Surrogate-model predictions

RbDyS2 (10-14) (R-3m) with a LuNiSb (110) (F-43m) overlayer by ML-estimated r2SCAN+rVV10 => work of separation 1.1 J/m²
KPrTe2 (10-14) (R-3m) with a Re (10-10) (P6_3/mmc) overlayer by ML-estimated r2SCAN+rVV10 (remark: this method failed a lab check: work of separation) => work of separation 1.6 J/m²
Ag (100) (Fm-3m) with a NbSb2 (10-1) (C2/m) overlayer by ML-estimated r2SCAN+rVV10 => work of separation 1.4 J/m²
P63/mmc Zr(0001) on Fd-3m ScNi2(110) by ML-estimated r2SCAN+rVV10 => work of separation 4.1 J/m²
I4/mcm CuAl2(101) on R-3m Bi2GeTe4(0001) by ML-estimated r2SCAN+rVV10 (remark: this method failed a lab check: work of separation) => work of separation 0.6 J/m²
P63/mmc Co(0001) on I4/mmm Mn2Au(103) by ML-estimated r2SCAN+rVV10 => work of separation 3.7 J/m²
Cs2HgO2 (110) (I4/mmm) with a HfS2 (0001) (P-3m1) overlayer by ML-estimated r2SCAN+rVV10 => work of separation 0.3 J/m²
Fm-3m VH2(110) on Pm-3m Ni3Ge(100) by ML-estimated r2SCAN+rVV10 => work of separation 4 J/m²
Fm-3m CsH(100) on P21/c ZrO2(110) by ML-estimated r2SCAN+rVV10 => work of separation 0.9 J/m²
NbPd3 (101) (I4/mmm) with a ZrRu (111) (Pm-3m) overlayer by ML-estimated r2SCAN+rVV10 => work of separation 5.1 J/m²
Si2N2O (110) (Cmc2_1) with a BiVO4 (010) (Pbcn) overlayer by ML-estimated r2SCAN+rVV10 => work of separation 2.2 J/m²
HfSiO4 (101) (I4_1/amd) with a HgCdTe2 (112) (P-4m2) [zincblende (110)] overlayer by ML-estimated r2SCAN+rVV10 => work of separation 0.5 J/m²
Pnnm Pd2B(110) on P42/mnm SnO2(100) by ML-estimated r2SCAN+rVV10 (remark: this method failed a lab check: work of separation) => work of separation 1 J/m²
R-3m KPrO2(10-14) on P42/nmc ZrO2(001) by ML-estimated r2SCAN+rVV10 => work of separation 1.1 J/m²
P-421c Pd4Se(100) on Fd-3m Si(110) by ML-estimated r2SCAN+rVV10 (remark: this method failed a lab check: work of separation) => work of separation 4 J/m²
La2Hf2O7 (110) (Fd-3m) with a Ga2Se3 (010) (Cc) overlayer by ML-estimated r2SCAN+rVV10 => work of separation 0.8 J/m²
TeO2 (110) (P4_12_12) with a Ta5Si3 (110) (I4/mcm) overlayer by ML-estimated r2SCAN+rVV10 (remark: this method failed a lab check: work of separation) => work of separation 3.6 J/m²
CdP2 (100) (Pna2_1) with a MoN (11-20) (P6_3mc) overlayer by ML-estimated r2SCAN+rVV10 (remark: this method failed a lab check: work of separation) => work of separation 2.1 J/m²
Ti3Al (0001) (P6_3/mmc) with a Na (111) (Im-3m) overlayer by ML-estimated r2SCAN+rVV10 => work of separation 1.3 J/m²
Pm-3m ZrRh3(110) on Pnma SrTa2O6(100) by ML-estimated r2SCAN+rVV10 (remark: this method failed a lab check: work of separation) => work of separation 2 J/m²
Cr3C (010) (Pnma) with a Ru (0001) (P6_3/mmc) overlayer by ML-estimated r2SCAN+rVV10 => work of separation 6.4 J/m²
PdGe (111) (Pnma) with a Li (100) (Im-3m) overlayer by ML-estimated r2SCAN+rVV10 => work of separation 2.2 J/m²
Ce (111) on cubic perovskite-structured KMgF3 (110) by ML-estimated r2SCAN+rVV10 (remark: this method failed a lab check: a work of adhesion's change between two substrates) => work of separation 0.8 J/m²
AuZn (100) (Pm-3m) with a VN (100) (Fm-3m) overlayer by ML-estimated r2SCAN+rVV10 => work of separation 1.5 J/m²
ThO2 (110) (Fm-3m) with a Pd2B (110) (Pnnm) overlayer by ML-estimated r2SCAN+rVV10 (remark: this method failed a lab check: work of separation) => work of separation 1.1 J/m²
P63/mmc NiSb(0001) on P63/mmc InSe(0001) by ML-estimated r2SCAN+rVV10 (remark: this method failed a lab check: work of separation) => work of separation 1.6 J/m²
YNi2 (110) (Fd-3m) with a Cs (110) (Im-3m) overlayer by ML-estimated r2SCAN+rVV10 => work of separation 0.8 J/m²
P63/mmc TiSe(10-10) on P63/mmc Re(10-10) by ML-estimated r2SCAN+rVV10 => work of separation 3.1 J/m²
V3Ge (111) (Pm-3n) with a NbP (001) (I4_1md) overlayer by ML-estimated r2SCAN+rVV10 => work of separation 4.8 J/m²
YAlO3 (100) (Pnma) with a Ti5Te4 (100) (I4/m) overlayer by ML-estimated r2SCAN+rVV10 (remark: this method failed a lab check: work of separation) => work of separation 0.9 J/m²
Pr2O3 (0001) (P-3m1) with a CaS (100) (Fm-3m) overlayer by ML-estimated r2SCAN+rVV10 => work of separation 0.7 J/m²
GeTe (100) (Fm-3m) with a Ta2C (01-11) (P-3m1) overlayer by ML-estimated r2SCAN+rVV10 (remark: this method failed a lab check: work of separation) => work of separation 2.1 J/m²